Calculated results with some random noise added

4H-silicon carbide (No. 186), vacancy-mediated P diffusion on the Si sublattice, 1+ charge state by approximate r2SCAN (remark: The program warned of excitonic_instability at the lowest form or on the highest hop, so an electronic state may not be the lowest; At the highest saddle the closed shell isn't the lowest electronic state; If the spin changes on the way, to 2 unpaired electrons, the barrier in r2SCAN could be as low as 5.53 eV; If the spin changes on the way, to 2 unpaired electrons, the barrier in HSE06 could be as low as 6.24 eV) => E_m in the (0 0 1) plane 6.38 eV
hexagonal boron nitride (No. 194), vacancy-mediated F diffusion on the N sublattice, 3+ charge state by approximate r2SCAN (remark: r2SCAN's barrier changed by -0.39 eV from the smaller supercell to the larger, so it may not be converged in the cell's size; The guest and the vacancy have formal charges of one sign, so they may repel, and be kept together only by the definition; At the highest saddle the closed shell isn't the lowest electronic state) => energy barrier for three-dimensional migration 4.5 eV
bulk 2H-molybdenum disulfide (No. 194), Pt diffusing interstitially, neutral charge state by approximate HSE06 (remark: r2SCAN's barrier changed by -0.10 eV from the smaller supercell to the larger, so it may not be converged in the cell's size) => E_m in the (0 0 1) plane 0.58 eV
Cu (Fm-3m), He migration by the interstitial mechanism, fcc by approximate r2SCAN => energy barrier for three-dimensional migration 0.49 eV
Si (Fd-3m), Ag migration by the interstitial mechanism, diamond-cubic, charge +1 by approximate HSE06 => energy barrier for three-dimensional migration 0.68 eV
gallium nitride (GaN), Be diffusing interstitially, 2+ charge state by approximate r2SCAN => E_m in the (0 0 1) plane 0.94 eV
rutile germanium dioxide (No. 136), Au diffusing interstitially, 3+ charge state by approximate HSE06 => migration barrier E_m in the [0 0 1] direction 0.77 eV
zinc-blende ZnS (No. 216), Ga diffusing interstitially, 1+ charge state by approximate r2SCAN => energy barrier for three-dimensional migration 0.82 eV
tetragonal strontium titanate (No. 140), Ge diffusing interstitially, 4+ charge state by approximate r2SCAN => energy barrier for three-dimensional migration 0.98 eV
zinc-blende boron arsenide (No. 216), Mo diffusing interstitially, 1+ charge state, unpaired electrons: 1 by approximate r2SCAN (remark: If the spin changes on the way, to 3 unpaired electrons, the barrier in r2SCAN could be as low as 3.10 eV; If the spin changes on the way, to 3 unpaired electrons, the barrier in HSE06 could be as low as 3.05 eV) => energy barrier for three-dimensional migration 3.59 eV
fluorite-type calcium fluoride (No. 225), vacancy-mediated Zn diffusion on the Ca sublattice, 2- charge state by approximate r2SCAN => energy barrier for three-dimensional migration 1.94 eV
Rh (Fm-3m), F migration by the interstitial mechanism, fcc by approximate r2SCAN => energy barrier for three-dimensional migration 0.82 eV